Estimates for ideal, clean interfaces

interface between Bi(0001) and B-terminated Mo2B(001) (CuAl2 structure); ML-estimated r²SCAN+rVV10 (remark: this method has passed no lab check, and failed one on pairs that react); work of separation (WoS): 1.12 J m⁻²
interface between Au(111) and TaN-terminated Ta2N(11−21) (ε-Fe2N structure); ML-estimated r²SCAN+rVV10 (remark: this method has passed no lab check, and failed one on pairs that react); work of separation (WoS): 3.12 J m⁻²
Pt(111)/InP(111)B; ML-estimated r²SCAN+rVV10 (remark: this method failed a lab check: work of separation); work of interfacial separation: 2.93 J m⁻²
interface between Sr(111) and HfN(001) (rock salt structure); ML-estimated r²SCAN+rVV10 (remark: this method has passed no lab check, and failed one on pairs that react); work of separation (WoS): 1.05 J m⁻²